Estimates from a network trained on simulations for materials that may not exist (not calculations).

orthorhombic Cs1 S3 (Aea2, #41), (1 0 0) surface plane, from the bulk band edges by ML-HSE06 hybrid DFT -> valence band maximum below the vacuum level 4.83 eV
triclinic C15H19ClO3 (P-1, #2), (1 0 0) surface plane, from the bulk band edges by ML-r2SCAN meta-GGA -> valence band maximum below the vacuum level 5.43 eV